Estimates, from a fitted model

Columns: ML-estimated static relative permittivity; ML-estimated formation enthalpy [eV atom⁻¹]; ML-estimated thermal conductivity κ [W/(m K)]; ML-estimated average atomic volume [Å³]
CaCuP1.94V0.06O7 (P21/c), 7.7 -2.52 2.96 11.81